Estimates, from a fitted model

# ML-estimated average atomic volume [Å³/atom]; ML-estimated formation enthalpy [eV/at.]
SbSCl: 25.1 -0.62
PtH5C3Te2Cl3: 17.45 -0.16
ytterbium iodide YbI$_2$: 41.5 -1.7
MnGeS: 17.90 -0.56
Sm4B3N4: 13.48 -1.4
sodium carbide NaC$_{10}$: 10.07 0.02
lanthanum copper oxide La$_2$CuO$_5$: 13.52 -2.7
sodium molybdenum oxide NaMo$_3$O$_9$: 13.39 -2.0
rubidium lead oxide Rb$_5$Pb$_2$O$_6$: 21.7 -1.4
Ca$_{3.42}$Sm$_{0.58}$Bi$_3$ intermetallic: 31.8 -1.0
NaLuW2O8: 12.21 -2.7
SrC$_2$(OAs)$_2$: 18.07 -1.0
LuPt$_{0.4}$Ni$_{2.6}$ intermetallic: 14.14 -0.53
tantalum calcium oxide TaCaO$_3$: 12.13 -3.2
MoH$_6$C$_3$S$_2$O$_6$: 11.76 -0.8
ordered K$_{0.5}$Cs$_{0.5}$F$_2$: 20.0 -2.0
gadolinium aluminum oxide Gd$_4$Al$_2$O$_9$: 14.01 -3.7
Al$_4$CdSb$_4$P$_4$Se$_{11}$: 26.9 -0.50
K$_4$Ag$_2$TeO$_6$: 18.38 -1.3
Hf3TlInTe2S6: 26.1 -1.3
EuMnSn intermetallic (P4/nmm, tetragonal): 26.2 -0.51
SrSi$_2$Sn$_2$: 25.4 -0.32
La0.3Er0.7InO3: 13.68 -2.9
BaNiP2O7: 12.75 -2.6